Crystal	Symmetry	Theory	Highest longitudinal phonon frequency at gamma [cm-1]
SnNa2O2	P2_12_12_1	ML-r²SCAN	635